{"formula": "Pm-3m SrHg(110) contact on P6_3mc GaN(11-20)", "xc": "ML-r2SCAN+rVV10 with HSE06 band edges", "remark": "this method failed a lab check", "electron injection barrier [eV]": 1.13}
{"formula": "Pm-3n Nb3Te(110) contact on P6_3mc AlN(10-10)", "xc": "ML-r2SCAN+rVV10 with HSE06 band edges", "remark": "this method failed a lab check", "electron injection barrier [eV]": 2.47}
{"formula": "Fm-3m NbN(100) contact on P2_1/c Ag2SiS3(001)", "xc": "ML-r2SCAN+rVV10 with HSE06 band edges", "remark": "this method failed a lab check", "electron injection barrier [eV]": 0.38}
{"formula": "P6_3/mmc Lu(10-10) contact on R-3c TeO3(11-20)", "xc": "ML-r2SCAN+rVV10 with HSE06 band edges", "remark": "this method failed a lab check", "electron injection barrier [eV]": -0.15}
{"formula": "P2_1/c MoO2(010) contact on I4/mmm Ba4As2O(001)", "xc": "ML-r2SCAN+rVV10 with HSE06 band edges", "remark": "this method failed a lab check", "electron injection barrier [eV]": 1.07}
{"formula": "I4/mcm Nb5Si3(110) contact on Pnma InSbS3(001)", "xc": "ML-r2SCAN+rVV10 with HSE06 band edges", "remark": "this method failed a lab check", "electron injection barrier [eV]": 0.52}
{"formula": "Pm-3n V3Ge(110) on C2/m Ca3V2O8(100)", "xc": "ML-r2SCAN+rVV10 with HSE06 band edges", "remark": "this method failed a lab check", "electron injection barrier [eV]": 0.59}
{"formula": "Pm-3m NbIr3(111) contact on P4/nmm BiOF(001)", "xc": "ML-r2SCAN+rVV10 with HSE06 band edges", "remark": "this method failed a lab check", "electron injection barrier [eV]": 0.90}
{"formula": "P6_3/mmc Ti(0001) contact on P4_2/mnm SnO2(110)", "xc": "ML-r2SCAN+rVV10 with HSE06 band edges", "remark": "this method failed a lab check", "electron injection barrier [eV]": -0.63}
{"formula": "P6_3/mmc C(0001) contact on I4_1/amd TiO2(112)", "xc": "ML-r2SCAN+rVV10 with HSE06 band edges", "remark": "this method failed a lab check", "electron injection barrier [eV]": 0.28}
{"formula": "Cmcm YSi(010) on P63/mmc K3Sb(0001)", "xc": "ML-r2SCAN+rVV10 with HSE06 band edges", "remark": "this method failed a lab check", "electron injection barrier [eV]": -0.37}
{"formula": "Cmcm ScGe2(010) contact on R3m MoS2(0001)", "xc": "ML-r2SCAN+rVV10 with HSE06 band edges", "remark": "this method failed a lab check", "electron injection barrier [eV]": 0.37}
{"formula": "Fm-3m TiN(100) contact on Ia-3 In2O3(100)", "xc": "ML-r2SCAN+rVV10 with HSE06 band edges", "remark": "this method failed a lab check", "electron injection barrier [eV]": -0.39}
{"formula": "Im-3m V(100) contact on Pmn2_1 Cu2MgSiSe4(110)", "xc": "ML-r2SCAN+rVV10 with HSE06 band edges", "remark": "this method failed a lab check", "electron injection barrier [eV]": 0.93}
{"formula": "R-3m Sb(0001) contact on P6_3/mmc BaAgSb(0001)", "xc": "ML-r2SCAN+rVV10 with HSE06 band edges", "remark": "this method failed a lab check", "electron injection barrier [eV]": 0.85}
{"formula": "Fd-3m YPt2(110) on Cmc21 Sr2Nb2O7(010)", "xc": "ML-r2SCAN+rVV10 with HSE06 band edges", "remark": "this method failed a lab check", "electron injection barrier [eV]": -0.02}
{"formula": "Fd-3m Fe3O4(100) contact on Fd-3m ZnGa2O4(100)", "xc": "ML-r2SCAN+rVV10 with HSE06 band edges", "remark": "this method failed a lab check", "electron injection barrier [eV]": 0.85}
{"formula": "I4/mmm In(101) contact on P3_121 GeO2(10-11)", "xc": "ML-r2SCAN+rVV10 with HSE06 band edges", "remark": "this method failed a lab check", "electron injection barrier [eV]": 1.21}
{"formula": "Pm-3m BaMoO3(111) on R-3m MgB9N(0001)", "xc": "ML-r2SCAN+rVV10 with HSE06 band edges", "remark": "this method failed a lab check", "electron injection barrier [eV]": 1.07}
{"formula": "P6_3/mmc Os(0001) contact on Fd-3m C(110)", "xc": "ML-r2SCAN+rVV10 with HSE06 band edges", "remark": "this method failed a lab check", "electron injection barrier [eV]": 4.28}
{"formula": "Pm-3m ScAl3(100) contact on F-43m ZnS(100)", "xc": "ML-r2SCAN+rVV10 with HSE06 band edges", "remark": "this method failed a lab check", "electron injection barrier [eV]": 1.50}
{"formula": "Im-3m W(110) on P4/nmm PbClF(001)", "xc": "ML-r2SCAN+rVV10 with HSE06 band edges", "remark": "this method failed a lab check", "electron injection barrier [eV]": 0.98}
{"formula": "Fm-3m NdTe(100) contact on Pnma SnSe(100)", "xc": "ML-r2SCAN+rVV10 with HSE06 band edges", "remark": "this method failed a lab check; 4f levels left out", "electron injection barrier [eV]": -0.12}
{"formula": "I4/mmm MoSi2(101) contact on Pnma SrHfO3(010)", "xc": "ML-r2SCAN+rVV10 with HSE06 band edges", "remark": "this method failed a lab check", "electron injection barrier [eV]": 2.08}